# Learned estimates of DFT results for known or invented materials (not first-principles results)

[ML-r²SCAN+rVV10] NbSe4 (C2/c), (010) surface, from the bulk band edges: IP = 4.6 eV
[ML-HSE06] wakefieldite (YVO4), I_O (remark: further charges may be stable): (0/+1) charge transition level above the VBM = 3.1 eV
[ML-HSE06 + SOC] In0.75Ga0.25As/GaAs0.875Sb0.125, (110) orientation, at the in-plane lattice constant of InAs (remark: this method failed a lab check): CBO (GaAs0.875Sb0.125 − In0.75Ga0.25As) = 0.0 eV
[ML-r2SCAN] (10-11)-oriented hexagonal CeHg3 surface (#194): work function φ = 3.8 eV